Surrogate-model predictions

ML-estimated r2SCAN run on SiC (F-43m), migration of interstitial Co, 3C, charge +3 finished: migration barrier = 3.4 eV
ML-predicted HSE06 run on wurtzite GaN (P63mc), Cl_i-Co_i complex finished: binding energy (Fermi level at the valence band's top) = -0.67 eV
ML-HSE06 run on monoclinic HfO2, single As atom replacing Hf with an interstitial Be atom as its nearest neighbour finished: binding energy of the pair in charge state +1 = 1.48 eV
surrogate HSE06 run on MgO (Fm-3m), As atom occupying an O site next to a Mg vacancy (remark: shallow levels aren't counted) finished: distance of the 0/-1 level below the conduction band = 4.07 eV